{"compound": "Pb2AsI", "space_group": "R-3m", "system": "(10-17) surface", "method": "ML-r²SCAN+rVV10", "surface energy σ [J/m²]": 0.38}
{"compound": "Cu2BeBr4(110) surface", "space_group": "I-42m", "method": "ML-r²SCAN", "surface energy σ [J/m²]": 0.11}
{"compound": "BaCa2Ti3PbO10(111) surface", "space_group": "P42/mbc", "method": "ML-r²SCAN", "surface energy σ [J/m²]": 1.05}
{"compound": "Ru5Pd3", "space_group": "C2/m", "system": "(11-1) surface", "method": "ML-r²SCAN", "surface energy σ [J/m²]": 2.31}
{"compound": "BaAg2SiS4", "space_group": "I-42m", "system": "(001) surface", "method": "ML-r²SCAN+rVV10", "surface energy σ [J/m²]": 0.53}
{"compound": "Ti3AuN", "space_group": "Pm-3m", "system": "(210) surface", "method": "ML-r²SCAN", "surface energy σ [J/m²]": 2.47}
{"compound": "Ca20Y15Bi16S24(40-1) surface", "space_group": "C2/m", "method": "ML-r²SCAN", "surface energy σ [J/m²]": 0.59}
{"compound": "TlSb2Te3(101) surface", "space_group": "Imm2", "method": "ML-r²SCAN", "surface energy σ [J/m²]": 0.14}
{"compound": "HfCo3(221) surface", "space_group": "Pm-3m", "method": "ML-r²SCAN", "surface energy σ [J/m²]": 2.31}
{"compound": "BaCaMgO3(110) surface", "space_group": "C2/c", "method": "ML-r²SCAN+rVV10", "surface energy σ [J/m²]": 1.10}
{"compound": "Pt2Au3Ga4(0001) surface", "space_group": "P-62m", "method": "ML-r²SCAN", "surface energy σ [J/m²]": 0.94}
{"compound": "YScB2N4", "space_group": "R-3m", "system": "(01-15) surface", "method": "ML-r²SCAN", "surface energy σ [J/m²]": 1.23}